formula	symmetry	system	theory	remark	result
RbTlGeOSe2	C2/m	-	ML-r2SCAN+rVV10	-	mean electron effective mass 0.75 electron masses
trimanganese carbide	Pnma	-	ML-DFT-r2SCAN	-	mean linear thermal expansion at 300 K 12.0 ppm/K
ZrMnFe4	F-43m	(100) surface	ML-DFT-r2SCAN	-	surface energy 2.29 J/m²
Cs$_{2}$Te$_{3}$	Cmc2$_{1}$	Te-site N (NTe), under the most favorable growth conditions for the defect	ML-r2SCAN+rVV10 with HSE06 band edges	further charges may be stable	formation energy with Fermi level in mid gap 3.84 eV
Ag$_{3}$Ga$_{3}$Te$_{4}$Se$_{2}$	C2	Ga-site Ru (RuGa), under the most favorable growth conditions for the defect	ML-r2SCAN+rVV10 with HSE06 band edges	further charges may be stable	formation energy with Fermi level in mid gap 2.01 eV
1L h-BN/Ir(100)	-	-	ML-r2SCAN+rVV10	-	unrelaxed work of separation 0.50 J/m²
Cs$_{2}$OsCl$_{5}$F	I4mm	-	ML-r2SCAN+rVV10	-	formation energy -1.71 eV per atom
Cs$_{2}$WF$_{7}$(301) surface	Pnma	from the bulk band edges	ML-r2SCAN+U	-	ionization potential 5.19 eV
VZn$_{3}$ on top of diamond(100)	-	-	ML-DFT-r2SCAN	-	interface energy 3.92 J/m²
A15 tungsten	-	Bi in dilute solid solution	ML-DFT-r2SCAN	-	heat of solution from its element 3.85 eV
Cd3PCl3	P-3m1	-	ML-r2SCAN and r2SCAN+rVV10	-	electronic permittivity 4.43
Na$_{4}$TlI$_{5}$	P4/mmm	-	ML-r2SCAN+rVV10	-	hole mass 0.56 m_e
Sc2Sb on Si(001)	-	-	ML-DFT-r2SCAN	-	interface energy 0.27 J/m²
cubic Li$_{2}$Se(111)/InSe(0001) (P6$_{3}$/mmc) heterojunction	-	-	ML-r2SCAN+rVV10 with HSE06 band edges	-	valence offset (film less substrate) 0.68 eV
NbBr$_{2}$(0001) surface	P6$_{3}$/mmc	-	ML-r2SCAN+rVV10	-	ionization potential 4.42 eV
TaIn2MoRh4	P4	-	ML-DFT-r2SCAN	-	estimated band gap 0.00 eV
SrYF$_{5}$	C2/c	F interstitial ($\mathrm{F_{i}}$)	ML-DFT-HSE06	further charges may be stable	transition level above valence band (+1/0) 0.66 eV
MnTi$_{2}$Te$_{6}$(01$\bar{1}$1) surface	P$\bar{3}$m1	-	an ML model of the study of adsorption in HSE06 (starting from r2SCAN+rVV10's structures)	-	adsorption energy of S by HSE06 0.14 eV
2L-CrAgP$_{2}$S$_{6}$	-	-	ML-r2SCAN+rVV10	this method failed a lab check	work of separation 0.252 J/m²
Ca$_{2}$OBr$_{2}$	P2$_{1}$/m	neutral O vacancy (VO), O-rich regime	ML-r2SCAN+U	-	formation energy 6.06 eV
monoclinic Cs2Li2UTe4	Cm, monoclinic	-	ML-r2SCAN+rVV10	-	mean electron effective mass 7.3 electron masses
amorphous Ge32Te51Se17	-	-	ML-r2SCAN+rVV10	a learned potential made the glass	Young's modulus 20.5 GPa
ScSe5	P-1	-	ML-DFT-r2SCAN	-	shear modulus 9.5 GPa
Pd$_{2}$Si(10$\bar{1}$1) (Fe2P type)/Ti(0001) interface	-	-	ML-r2SCAN+rVV10	this method failed a lab check	work of separation 3.97 J/m²
Tc$_{2}$FeB$_{6}$	P6$_{3}$/mmc	-	ML-DFT-r2SCAN	-	bulk modulus 309 GPa
amorphous SiO2/HfO2 with an oxide layer of 75% Sc and 25% Sr	-	-	ML-DFT-r2SCAN	a learned potential made the glass; this method failed a lab check; the HfO2 is largely crystalline	threshold shift -0.453 V
TiIr on 3C-SiC(110)	-	-	ML-r2SCAN with HSE06 band edges	this method failed a lab check	electron barrier 0.51 eV
RbCuTe	P4/nmm	-	ML-HSE06+D3	-	estimated band gap 1.81 eV
cubic BaSe(100)/hexagonal InGaO$_{3}$(10$\bar{1}$2) heterojunction	-	-	ML-r2SCAN+rVV10 with HSE06 band edges	-	valence offset (film less substrate) 2.57 eV
bcc tantalum	-	Mg in dilute solid solution	ML-DFT-r2SCAN	-	heat of solution from its element 1.17 eV
BePtBr$_{6}$	C222$_{1}$	-	ML-r2SCAN+rVV10	without LO-TO splitting	highest zone-center phonon frequency 531 cm⁻¹
largely disordered Tl on amorphous HfO2 with 2 O/nm² between them	-	-	ML-DFT-r2SCAN	a learned potential made the glass	unrelaxed work of separation 1.64 J/m²